Estimates for ideal, clean interfaces

FeRh(110) deposited on CsF(100)
functional: ML-predicted r²SCAN+rVV10
remark: this method failed a lab check: work of separation
work of separation: 0.79 J/m²

YbIn(111) deposited on Tm(0001)
functional: ML-predicted r²SCAN+rVV10
work of separation: 2.41 J/m²

Lu(10-11) deposited on LuNiSb(110)
functional: ML-predicted r²SCAN+rVV10
remark: this method failed a lab check: work of separation
work of separation: 2.51 J/m²

RbTbSe2(10-14) deposited on SrCaSi(001)
functional: ML-predicted r²SCAN+rVV10
work of separation: 0.73 J/m²

LaMg2(111) deposited on NbB2(0001)
functional: ML-predicted r²SCAN+rVV10
work of separation: 4.02 J/m²

Pm-3m SrTl(111) on Fm-3m Cu(111)
functional: ML-predicted r²SCAN+rVV10
work of separation: 1.94 J/m²

Pnna SnWO4(010) on Fm-3m KH(110)
functional: ML-predicted r²SCAN+rVV10
work of separation: 1.1 J/m²

Cmc21 Gd3GaO6(110) on Cmcm YBO3(100)
functional: ML-predicted r²SCAN+rVV10
work of separation: 1.65 J/m²

LaSeF(0001) deposited on CuCrO2(1-102)
functional: ML-predicted r²SCAN+rVV10
work of separation: 0.93 J/m²

Ni2In3(0001) deposited on TaIr3(110)
functional: ML-predicted r²SCAN+rVV10
work of separation: 4.05 J/m²

YGe3(010) deposited on Hf5Ge3(10-10)
functional: ML-predicted r²SCAN+rVV10
work of separation: 3.46 J/m²

Fm-3m Cu(111) on P-3m1 Ge2Sb2Te5(0001)
functional: ML-predicted r²SCAN+rVV10
remark: this method failed a lab check: work of separation
work of separation: 1.07 J/m²

Ce(111)–PdSi(011) interface
functional: ML-predicted r²SCAN+rVV10
remark: this method has passed no lab check, and failed one on pairs that react
work of separation: 3.17 J/m²

ScGe(001) deposited on CaCO3(10-14)
functional: ML-predicted r²SCAN+rVV10
remark: this method failed a lab check: work of separation
work of separation: 1.17 J/m²

Pmmn Ag3Sn(100) on Pm-3m PrB6(111)
functional: ML-predicted r²SCAN+rVV10
work of separation: 1.28 J/m²

Cr2AlC(0001) deposited on MgWO4(010)
functional: ML-predicted r²SCAN+rVV10
remark: this method failed a lab check: work of separation
work of separation: 1.48 J/m²